Estimated by a model fitted to DFT

{"compound": "R-3m BaGeF6(01-12) on Fm-3m HfO2(110)", "method": "ML-estimated r2SCAN+rVV10", "work of separation W_sep [J/m^2]": 1}
{"compound": "Pm-3m VIr3(111)/Cmcm ScGe2(010)", "method": "ML-estimated r2SCAN+rVV10", "work of separation W_sep [J/m^2]": 3.9}
{"compound": "P63mc AlN(10-10)/R-3c Cr2O3(10-11)", "method": "ML-estimated r2SCAN+rVV10", "work of separation W_sep [J/m^2]": 2.9}
{"compound": "Fd-3m LiZn(100)/Fm-3m VN(100)", "method": "ML-estimated r2SCAN+rVV10", "work of separation W_sep [J/m^2]": 1.4}
{"compound": "P-3m1 SnS2(0001)/R-3m RbSmSe2(0001)", "method": "ML-estimated r2SCAN+rVV10", "work of separation W_sep [J/m^2]": 0.4}
{"compound": "CuZn(110) bonded to C49-type HfSi2(101)", "method": "ML-estimated r2SCAN+rVV10", "remark": "this method has passed no lab check, and failed one on pairs that react", "work of separation W_sep [J/m^2]": 2.5}
{"compound": "P4/mmm FePt(101)/C2/m NbAs2(20-1)", "method": "ML-estimated r2SCAN+rVV10", "work of separation W_sep [J/m^2]": 2.8}
{"compound": "P-3m1 PtTe2(0001)/I41md NbP(001)", "method": "ML-estimated r2SCAN+rVV10", "work of separation W_sep [J/m^2]": 2.3}